{"formula": "amorphous Al53Y20Hf18Ti9 oxide", "xc": "ML-r²SCAN+rVV10", "remark": "a learned potential made the glass", "mass density ρm [g/cm3]": 5.07}
{"formula": "Hf–Y–Ti–O glass (19.4 at.% Hf, 12 at.% Y, 3.9 at.% Ti and 64.7 at.% O)", "xc": "ML-r²SCAN+rVV10", "remark": "a learned potential made the glass", "mass density ρm [g/cm3]": 7.52}